Properties predicted by machine learning for real and hypothetical materials (not first-principles results):

Calculations on amorphous Ge23As18Se59 with ML-r²SCAN+D3 (remark: a learned potential made the glass) yield an energy of formation per atom of -0.11 eV per atom.
With an ML model of a dielectric-dependent hybrid with spin–orbit coupling, we obtain for LaAlO3/AgSbO3 on PbTiO3(001) (remark: this method failed a lab check) a ΔE_v (LaAlO3 relative to AgSbO3) of -0.55 eV.
Calculations on YCoB4 in I4/mmm with ML-DFT-r2SCAN yield a room-temperature resistivity of 38.0 uOhm cm.
With ML-r²SCAN+rVV10 with HSE06 band edges, we obtain for carbon on the oxygen site in Sn3O4 (tritin tetroxide) in P21/c (remark: further charges may be stable) a (0/-1) acceptor level above the valence band of 1.06 eV.
Calculations on Y2Ni3ZnSb3 in Imm2 with ML-r²SCAN+rVV10 yield an incompressibility of 108 GPa.
With ML-r²SCAN+rVV10, we obtain for Ag2MgGeS4 in Pmn21 a heat of formation of -0.63 eV per atom.
Calculations on melt-quenched amorphous (ZrO2)0.619(SiO2)0.276(Nb2O5)0.105 with ML-r²SCAN+rVV10 (remark: a learned potential made the glass) yield an elastic modulus (E) of 102 GPa.
Calculations on nitrogen on the tellurium site in ScInTe3 in Cmc21 with ML-DFT-HSE06 (remark: further charges may be stable) yield a (0/-1) acceptor level above the valence band of 0.03 eV.
Calculations on the interface of β-Al0.25In0.5Ga1.25O3 with β-Al0.75In0.5Ga0.75O3 grown on β-AlGaO3(−201) with an ML model of a dielectric-dependent hybrid with spin–orbit coupling (remark: this method failed a lab check) yield a ΔE_v (β-Al0.25In0.5Ga1.25O3 relative to β-Al0.75In0.5Ga0.75O3) of 0.09 eV.
Calculations on AcB3O6 in R-3c with ML-DFT-r2SCAN yield a CBM effective mass of 0.54 mₑ.
With ML-DFT-r2SCAN, we obtain for the Mg–Ca exchange defect in MgCa3Se4 in P-43m (charge: 0) a total energy change on exchanging the positions of two nearby atoms of -0.06 eV.
With ML-DFT-HSE06, we obtain for C17H17NO2S in P21 a high-frequency dielectric constant ε_∞ of 2.84.
Calculations on Mn3Rh12Ag in P4/mmm with ML-DFT-r2SCAN yield a predicted E_g of 0.00 eV.
With ML-r²SCAN+D3, we obtain for melt-quenched amorphous Ga9As6Sb18Se67 (at.%) (remark: a learned potential made the glass) an energy of formation per atom of -0.19 eV per atom.
With ML-DFT-r2SCAN, we obtain for the crystalline TaC–amorphous HfSiO4 interface (remark: a learned potential made the glass; this method failed a lab check) an effective work function of the metal on the dielectric of 4.24 eV.
With ML-DFT-r2SCAN, we obtain for SrZn4Ag15Au2 in C2 a heat of formation of -0.09 eV per atom.